formula  symmetry  system  theory  remark  result
Be8CrInMo2  P-3m1  -  ML-PBEsol  -  B_0 151 GPa
amorphous Co77Fe9Hf7B7  -  -  ML-r2SCAN  a learned potential made the glass; the modulus is about 15% above a fully relaxed glass's  modulus of elasticity 154 GPa
TiB (titanium monoboride)  Fm-3m  (100) face  an ML model of the study of adsorption in HSE06 (starting from r²SCAN's structures)  -  CO adsorption energy (HSE06) -2.9 eV
B15Pd2Zr2  R-3m  -  ML-r2SCAN  -  B_0 219 GPa
amorphous (ZnO)0.606(Ga2O3)0.143(HfO2)0.171(SiO2)0.08  -  -  ML-r²SCAN+rVV10  a learned potential made the glass  energy of formation from the elements -2.2 eV per atom
CrTiV2  F-43m  -  ML-PBEsol  -  electron-phonon resistivity at 300 K 48 micro-ohm cm
Br7ClSr3  P3m1  -  ML-r²SCAN+U+rVV10  -  enthalpy of formation -2.0 eV per atom
interface of InP with Al0.375Ga0.625As0.375Sb0.625, strained to InP (110)  -  -  ML-HSE06+SOC  this method failed a lab check  conduction band discontinuity ΔE_c (positive if higher in Al0.375Ga0.625As0.375Sb0.625) 0.6 eV
CaCuLaP  C2/m  (510) face  ML-r²SCAN+rVV10  -  E_surf 0.8 J m⁻²
film of HfH2(101) [I4/mmm] on Na4OI2(001) [I4/mmm]  -  -  ML-r²SCAN+rVV10 with HSE06 band edges  this method failed a lab check  Schottky barrier to the conduction band 1.1 eV
SiGe(110) [F-43m] on top of Ge(111) [Fd-3m]  -  -  ML-r²SCAN+rVV10 with HSE06 band edges  -  valence band discontinuity ΔE_v (positive if higher in SiGe) -0.3 eV
Ba(OH)Br (barium hydroxybromide)  Pnma  -  ML-r2SCAN  -  valence-band hole effective mass 3.1 m_e